Surrogate-model predictions (not first-principles results).

When Y2C on an InGaAs2(110) substrate is calculated with ML-r2SCAN with HSE06 band edges (remark: this method failed a lab check), the Schottky barrier to the conduction band is -0.21 eV. We ran ML-r2SCAN with HSE06 band edges on Fe3Ga on Si(001), with segregated Be (remark: this method failed a lab check) and found that its Schottky barrier to the conduction band is 0.51 eV. When ZrNi2Si2 on a ZnO(0001) substrate is calculated with ML-r2SCAN with HSE06 band edges (remark: this method failed a lab check), the Schottky barrier to the conduction band is -0.96 eV. When Ca on a 3C-SiC(001) substrate is calculated with ML-r2SCAN with HSE06 band edges (remark: this method failed a lab check), the Schottky barrier to the conduction band is 0.53 eV. When IrGa on 4H-SiC(000-1) is calculated with ML-r2SCAN with HSE06 band edges (remark: this method failed a lab check), the Schottky barrier to the conduction band is 1.30 eV. When PtTe on a Si(001) substrate, with segregated Mo is calculated with ML-r2SCAN with HSE06 band edges (remark: this method failed a lab check), the Schottky barrier to the conduction band is 0.63 eV. When GdB6 on a Ga2AsSb(001) substrate is calculated with ML-r2SCAN with HSE06 band edges (remark: this method failed a lab check; 4f levels left out), the Schottky barrier to the conduction band is -0.03 eV. When YIn on a CdTe(001) substrate is calculated with ML-r2SCAN with HSE06 band edges (remark: this method failed a lab check), the Schottky barrier to the conduction band is 0.05 eV. We ran ML-r2SCAN with HSE06 band edges on CoSi on a BAs(110) substrate (remark: this method failed a lab check) and found that its Schottky barrier to the conduction band is 1.48 eV. When Ti2Pd on a ZnO(0001) substrate is calculated with ML-r2SCAN with HSE06 band edges (remark: this method failed a lab check), the Schottky barrier to the conduction band is -0.66 eV. We ran ML-r2SCAN with HSE06 band edges on CrP2 on a Cd2SeTe(001) substrate (remark: this method failed a lab check) and found that its Schottky barrier to the conduction band is 0.19 eV. We ran ML-r2SCAN with HSE06 band edges on Re2P on an AlGaAs2(001) substrate (remark: this method failed a lab check) and found that its Schottky barrier to the conduction band is 0.93 eV. When YZn3 on a Ge(001) substrate is calculated with ML-r2SCAN with HSE06 band edges (remark: this method failed a lab check), the Schottky barrier to the conduction band is 0.27 eV. We ran ML-r2SCAN with HSE06 band edges on PdGa on Si(111), with segregated Mg (remark: this method failed a lab check) and found that its Schottky barrier to the conduction band is 0.62 eV. We ran ML-r2SCAN with HSE06 band edges on AuCu3 on a H-terminated diamond(001) substrate (remark: this method failed a lab check) and found that its Schottky barrier to the conduction band is 4.91 eV. We ran ML-r2SCAN with HSE06 band edges on BeAu on a Si(110) substrate, with segregated Ga (remark: this method failed a lab check) and found that its Schottky barrier to the conduction band is 0.68 eV. We ran ML-r2SCAN with HSE06 band edges on C49-TiSi2 on AlN(000-1) (remark: this method failed a lab check) and found that its Schottky barrier to the conduction band is 2.27 eV. When Mo3S4 on AlN(000-1) is calculated with ML-r2SCAN with HSE06 band edges (remark: this method failed a lab check), the Schottky barrier to the conduction band is 3.38 eV. When YSn3 on an O-terminated diamond(111) substrate is calculated with ML-r2SCAN with HSE06 band edges (remark: this method failed a lab check), the Schottky barrier to the conduction band is 4.47 eV. We ran ML-r2SCAN with HSE06 band edges on ScP on a β-Ga2O3(100) substrate (remark: this method failed a lab check) and found that its Schottky barrier to the conduction band is 0.28 eV. We ran ML-r2SCAN with HSE06 band edges on V2Ga5 on an AlGaSb2(001) substrate (remark: this method failed a lab check) and found that its Schottky barrier to the conduction band is 0.55 eV. We ran ML-r2SCAN with HSE06 band edges on ZrGa2 on an AlN(10-10) substrate (remark: this method failed a lab check) and found that its Schottky barrier to the conduction band is 2.41 eV. We ran ML-r2SCAN with HSE06 band edges on MgEr on GaN(0001) (remark: this method failed a lab check; 4f levels left out) and found that its Schottky barrier to the conduction band is 0.70 eV. We ran ML-r2SCAN with HSE06 band edges on VPd2 on an AlGaAs2(110) substrate (remark: this method failed a lab check) and found that its Schottky barrier to the conduction band is 0.92 eV.